Values estimated by a neural network for possibly hypothetical materials (not calculations):

ML-r²SCAN gives amorphous silicon yttrium scandium oxide (Y/(Si+Y+Sc) = 0.21, Sc/(Si+Y+Sc) = 0.2) (remark: a learned potential made the glass) a predicted band gap including tail states of 4.53 eV.

ML-HSE06 predicts that amorphous Ta52Si48 oxynitride with 24% N (remark: a learned potential made the glass) has a predicted band gap including tail states of 3.43 eV.

ML-HSE06 predicts that amorphous Ge-Se-Te (34 at.% Se and 19 at.% Te, balance Ge) (remark: a learned potential made the glass) has a predicted energy gap excluding band tails of 1.57 eV.

ML-HSE06 gives amorphous Se-S (26 at.% S, balance Se) (remark: a learned potential made the glass) a predicted energy gap excluding band tails of 2.45 eV.

ML-HSE06 gives amorphous SiTiMgON (32 at.% Si, 2.6 at.% Ti, 2.2 at.% Mg, 46.8 at.% O and 16.4 at.% N) (remark: a learned potential made the glass) a predicted band gap including tail states of 3.37 eV.

ML-r²SCAN gives amorphous SiLaScON (21 at.% Si, 12.4 at.% La, 5.4 at.% Sc, 45.9 at.% O and 15.3 at.% N) (remark: a learned potential made the glass) a predicted band gap including tail states of 3.35 eV.

ML-HSE06 gives amorphous Se-As-S-Ga (28 at.% As, 15 at.% S and 8 at.% Ga, balance Se) (remark: a learned potential made the glass) a predicted energy gap excluding band tails of 2.13 eV.

ML-r²SCAN gives amorphous Si61Sc28Ta11 oxide (remark: a learned potential made the glass) a predicted band gap including tail states of 4.15 eV.

ML-HSE06 predicts that amorphous Ta57Si41Ti2 oxynitride with 10% N (remark: a learned potential made the glass) has a predicted band gap including tail states of 3.99 eV.

ML-r2SCAN+D3 predicts that amorphous Se-Ge-Te (27 at.% Ge and 14 at.% Te, balance Se) (remark: a learned potential made the glass) has a predicted energy gap excluding band tails of 1.53 eV.

ML-HSE06 gives amorphous Sb52As5Se32S11 (remark: a learned potential made the glass) a predicted energy gap excluding band tails of 1.51 eV.

ML-HSE06 gives amorphous Sb50La25Sr20Ta5 oxide (remark: a learned potential made the glass) a predicted band gap including tail states of 4.24 eV.

ML-r²SCAN predicts that amorphous Al-Y-O (cation ratio Al:Y = 66:34) (remark: a learned potential made the glass) has a predicted band gap including tail states of 4.23 eV.

ML-r²SCAN predicts that amorphous Si57Ta36Mg7 oxide (remark: a learned potential made the glass) has a predicted band gap including tail states of 3.86 eV.

ML-HSE06 gives amorphous Sb37S63 (remark: a learned potential made the glass) a predicted energy gap excluding band tails of 2.19 eV.

ML-r²SCAN gives amorphous silicon yttrium aluminum oxide (Si0.76Y0.2Al0.04O1.88) (remark: a learned potential made the glass) a predicted band gap including tail states of 4.80 eV.

ML-HSE06 gives amorphous Se-Ge-Te-Sb (31 at.% Ge, 29 at.% Te and 5 at.% Sb, balance Se) (remark: a learned potential made the glass) a predicted energy gap excluding band tails of 1.60 eV.

ML-r²SCAN gives amorphous aluminum silicon yttrium oxide (Si/(Al+Si+Y) = 0.2, Y/(Al+Si+Y) = 0.08) (remark: a learned potential made the glass) a predicted band gap including tail states of 4.35 eV.

ML-HSE06 predicts that amorphous SiScON (29.5 at.% Si, 8.3 at.% Sc, 43.5 at.% O and 18.7 at.% N) (remark: a learned potential made the glass) has a predicted band gap including tail states of 4.34 eV.

ML-HSE06 predicts that amorphous Al59Si29Ta12 oxide (remark: a learned potential made the glass) has a predicted band gap including tail states of 5.21 eV.

ML-r²SCAN gives amorphous tantalum strontium aluminum silicon oxide (Sr/(Ta+Sr+Al+Si) = 0.28, Al/(Ta+Sr+Al+Si) = 0.21, Si/(Ta+Sr+Al+Si) = 0.19) (remark: a learned potential made the glass) a predicted band gap including tail states of 4.11 eV.

ML-r2SCAN+D3 gives amorphous Te-Ge-Se-Sb (19 at.% Ge, 13 at.% Se and 11 at.% Sb, balance Te) (remark: a learned potential made the glass) a predicted energy gap excluding band tails of 1.03 eV.

ML-r2SCAN+D3 predicts that amorphous Ge-Te-Sb-Se (26 at.% Te, 19 at.% Sb and 16 at.% Se, balance Ge) (remark: a learned potential made the glass) has a predicted energy gap excluding band tails of 1.03 eV.

ML-r²SCAN predicts that amorphous Si76Al15Y9 oxide (remark: a learned potential made the glass) has a predicted band gap including tail states of 4.83 eV.

ML-HSE06 predicts that amorphous aluminum tantalum silicon oxide (Ta/(Al+Ta+Si) = 0.22, Si/(Al+Ta+Si) = 0.06) (remark: a learned potential made the glass) has a predicted band gap including tail states of 5.09 eV.

ML-HSE06 predicts that amorphous Se-As-Sb (41 at.% As and 10 at.% Sb, balance Se) (remark: a learned potential made the glass) has a predicted energy gap excluding band tails of 2.00 eV.

ML-HSE06 predicts that amorphous S-Si-Ge (29 at.% Si and 15 at.% Ge, balance S) (remark: a learned potential made the glass) has a predicted energy gap excluding band tails of 2.85 eV.

ML-HSE06 predicts that amorphous S-Se (23 at.% Se, balance S) (remark: a learned potential made the glass) has a predicted energy gap excluding band tails of 3.04 eV.

ML-HSE06 gives amorphous silicon tantalum oxide (Si0.76Ta0.24O2.12) (remark: a learned potential made the glass) a predicted band gap including tail states of 5.42 eV.

ML-r²SCAN predicts that amorphous SiAlYSrON (15.3 at.% Si, 12.1 at.% Al, 7.7 at.% Y, 5.2 at.% Sr, 47.7 at.% O and 11.9 at.% N) (remark: a learned potential made the glass) has a predicted band gap including tail states of 3.54 eV.

ML-HSE06 predicts that amorphous S-Si-Sb-Se (13 at.% Si, 10 at.% Sb and 7 at.% Se, balance S) (remark: a learned potential made the glass) has a predicted energy gap excluding band tails of 2.62 eV.

ML-r2SCAN+D3 gives amorphous S-Ge-Se-Si (13 at.% Ge, 9 at.% Se and 5 at.% Si, balance S) (remark: a learned potential made the glass) a predicted energy gap excluding band tails of 2.35 eV.